Surrogate-model predictions

| Crystal | Space group | System | Functional | Pairing energy (energy cost of separating the pair) for Fermi energy at the conduction band edge [eV] |
|---|---|---|---|---|
| HfO2 | Pca2_1, No. 29 | complex of substitutional Si on the Hf site and a Fe interstitial | ML-estimated HSE06 hybrid DFT | 0.74 |